Calculated results with some random noise added

## α-quartz SiO2 in P3221, trigonal, defect pair of the Na interstitial and a substitutional Mg impurity at the Si site
approximate HSE results
remark: the host may rearrange around Mg_Si–Na_i(+1); the host may rearrange around Mg_Si(0)
pair binding energy (Mg_Si[0] + Na_i[+1] -> (Mg_Si-Na_i)[+1], positive if bound): 1.4 eV

## gallium nitride (GaN), defect pair of a substitutional Fe impurity at the Ga site and a substitutional Ca impurity at the Ga site
approximate HSE results
pair binding energy (Ca_Ga[0] + Fe_Ga[0] -> (Ca_Ga-Fe_Ga)[0], positive if bound): 0.52 eV

## monoclinic HfO2 in P21/c, C on O's site next to interstitial Cu
approximate HSE results
remark: a level of C_O–Cu_i may be missing
pair binding energy (neutral pair from neutral constituents, positive if bound): 4.38 eV